Estimated by a model fitted to DFT

- ZnO (P63mc), barium migration by the vacancy mechanism, wurtzite, on Zn's site, paired with a vacancy of Zn, charge -2: ML-estimated r2SCAN activation energy for migration 1.65 eV
- HfO2 (Pca21), Sr migration by the interstitial mechanism, polar orthorhombic, charge +2: estimated r2SCAN activation energy for migration 2 eV
- ZnTe (F-43m), Mg_i in charge state +2, zinc-blende: ML-r2SCAN long-range migration barrier 0.76 eV
- CdTe, interstitially diffusing F [-1], zinc-blende: ML-estimated HSE06 migration energy 0.9 eV